# ML estimates (not first-principles results)

ML-r²SCAN with hybrid band edges gives Si covered by amorphous La0.6Y0.4O1.5 (remark: a learned potential made the glass; this method failed a lab check) a conduction band discontinuity (barrier for electrons) of 1.74 eV. ML-r²SCAN with hybrid band edges predicts that amorphous B0.6Ta0.4O1.9 on Ge (remark: a learned potential made the glass; this method failed a lab check) has a conduction band discontinuity (barrier for electrons) of 2.13 eV.